Machine-learning estimates, not calculations

crystal  method  remark  W_sep [J/m²]
PrMg(100) [Pm-3m] on top of WO3(001) [P4/nmm]  estimated r2SCAN+rVV10  this method failed a lab check: work of separation  4.08
C2/m Ga2O3(100) on I41/amd ThCl4(001)  estimated r2SCAN+rVV10  -  0.43
Hf2Ge(101) [I4/mcm] on top of LaCu2(10-11) [P6/mmm]  estimated r2SCAN+rVV10  -  2.59
RbHoS2(0001) [R-3m] on top of GaP(111)B [F-43m]  estimated r2SCAN+rVV10  -  0.53